Estimated by a model fitted to DFT

Crystal; Space group; Case; Functional; Remark; Result
ZnGaInO4; P2/m, #10; Al(Ga)-Mn(i), ordered arrangement of the alloy atoms; ML-HSE; -; binding energy (positive if they attract) (Al_Ga(0) + Mn_i(+4) → Al_Ga–Mn_i(+4)) 0.02 eV
wurtzite AlN; P63mc, #186; Al(N)-Si(N); ML-HSE; shallow levels aren't counted; transition level above valence band (-2/-3) 5.25 eV
θ-Al2O3; -; diffusion of the Br(O)-v(O) complex, +3 charge state; surrogate r²SCAN; -; migration barrier 2.43 eV
beta-Si3N4; P63/m, #176; Ag(Si)-C(i); surrogate HSE; -; binding energy (positive if they attract) (Ag_Si(-2) + C_i(+1) → Ag_Si–C_i(-1)) 2.91 eV